mercury difluoride [#62], Co_i by an ML model of the study of a defect (r²SCAN, against HSE06's band edges) (remark: further charges may be stable) → E_f(defect) at EF = (EV + EC)/2 for the most favorable chemical potentials 0.03 eV
LiCoInGaTe4 [I-4], Fe on Co's site, in the growth that favours it most by ML-r²SCAN+rVV10 with HSE06 band edges (remark: further charges may be stable) → midgap formation energy 0.42 eV
SrCa2Fe3Ge6P12 [#4], Fe_Ca, under the most favorable growth conditions for the defect by ML-r²SCAN with HSE06 band edges (remark: further charges may be stable) → midgap formation energy 2.37 eV
BaNbSbO6 [#163], Mo_Nb, under the most favorable growth conditions for the defect by ML-r²SCAN with HSE06 band edges (remark: further charges may be stable) → midgap formation energy -0.90 eV
Ba2GeAs2 [#14], Ta_As, under the most favorable growth conditions for the defect by ML-r²SCAN+rVV10 with HSE06 band edges (remark: further charges may be stable) → midgap formation energy 3.65 eV
calcium metaplumbate [#148], Li_Ca, under the most favorable growth conditions for the defect by ML-r²SCAN with HSE06 band edges (remark: further charges may be stable) → midgap formation energy 1.52 eV
Ba2AlGeP [#11], Pr_Ba by an ML model of the study of a defect (r²SCAN, against HSE06's band edges) (remark: further charges may be stable) → E_f(defect) at EF = (EV + EC)/2 for the most favorable chemical potentials 0.32 eV
SrBi2Sb2O9 [#36], Ni_Bi by an ML model of the study of a defect (r²SCAN, against HSE06's band edges) (remark: further charges may be stable) → E_f(defect) at EF = (EV + EC)/2 for the most favorable chemical potentials 1.99 eV
Ba4GeP4 [#2], V_Ge, under the most favorable growth conditions for the defect by ML-r²SCAN with HSE06 band edges (remark: further charges may be stable) → midgap formation energy 0.97 eV
Tm3B5O12 [#53], B_i, under the most favorable growth conditions for the defect by ML-r²SCAN with HSE06 band edges (remark: further charges may be stable) → midgap formation energy 3.67 eV
Ba2CrO5 [#12], Li_Ba by an ML model of the study of a defect (r²SCAN, against HSE06's band edges) (remark: further charges may be stable) → E_f(defect) at EF = (EV + EC)/2 for the most favorable chemical potentials 1.55 eV
AgGeInTe4 [I-4], substitutional Tb on the Ag site, in the growth that favours it most by ML-r²SCAN+rVV10 with HSE06 band edges (remark: further charges may be stable) → midgap formation energy 2.37 eV